These calculated values have been blurred a little, so none is exact

## silicon, first-neighbour pair formed by Pt on the Si sublattice and substitutional Ge on the Si site
approximate HSE06 results
binding energy for Ge_Si(0) + Pt_Si(0) → Ge_Si–Pt_Si(0): 0.26 eV

## o-HfO2 (Pca21), C at a site normally held by O next to C occupying one O site
approximate HSE06 results
remark: a level of C_O–C_O may be missing
binding energy (positive if they attract) (between neutral defects): 4.99 eV

## θ-Al2O3, 1NN complex of a vacancy left by a missing O atom with Ga occupying one Al site
approximate HSE06 results
remark: Ga_Al–v_O(+2) has rearranged away from the named sites
pair binding energy at total charge +2: -0.03 eV

## wurtzite GaN, F substituting for N and Cd on the Ga sublattice on neighbouring sites
approximate HSE06 results
Fermi-level-dependent binding energy at the valence band's top: 1.05 eV

## 4H-SiC, O_C substitutional defect paired with the B_C substitutional defect at nearest-neighbour distance
approximate HSE06 results
fixed-charge binding energy for B_C(-1) + O_C(+1) → B_C–O_C(0): 0.75 eV

## wurtzite ZnO, single In atom replacing Zn and a single Ag atom replacing Zn on neighbouring sites
approximate HSE06 results
charge-conserving binding energy for Ag_Zn(-1) + In_Zn(+1) → Ag_Zn–In_Zn(0): 0.2 eV

## crystalline InGaZnO4, with Ga and Zn ordered in rows, Ga monovacancy in the first coordination shell of Li on the Zn sublattice
approximate HSE06 results
remark: Li_Zn–v_Ga(-4) can rearrange into a lower defect; Li_Zn–v_Ga(-4) may not be converged; Li_Zn–v_Ga can rearrange into a lower defect; v_Ga can rearrange into a lower defect
binding energy (positive if they attract) (Li_Zn(-1) + v_Ga(-3) → Li_Zn–v_Ga(-4)): -0.78 eV

## monoclinic ZrO2, N_O-Sc_Zr pair
approximate HSE06 results
stabilization energy of the pair in N_O(+2) + Sc_Zr(-1) → N_O–Sc_Zr(+1): 0.52 eV

## beta-Si3N4 (P63/m), 1NN complex of one O atom in an interstitial position with a single H interstitial
approximate HSE06 results
binding energy (positive if they attract) (H_i(+1) + O_i(0) → H_i–O_i(+1)): 0.33 eV

## β-Ga2O3 (C2/m), Al on Ga's site next to S on O's site
approximate HSE06 results
remark: the host may rearrange around Al_Ga–S_O(+4); S_O(+4) may not be converged; the host may rearrange around S_O(+4)
complex binding energy, Al_Ga(0) + S_O(+4) → Al_Ga–S_O(+4): 0.11 eV

## wurtzite AlN, Zn occupying one Al site directly beside a vacancy on the Al sublattice
approximate HSE06 results
remark: Zn_Al–v_Al(-4) may not be converged; Zn_Al–v_Al can rearrange into a lower defect; v_Al can rearrange into a lower defect
binding energy of the -4 complex: -1.27 eV